Compound  Symmetry  Method  DOS(EF) [per eV per atom]
ordered NiGe0.5Si0.5  Cm, no. 8  ML-DFT-r2SCAN  0.296
Ga6Cu4Sr  P-6m2, no. 187  ML-DFT-r2SCAN  0.279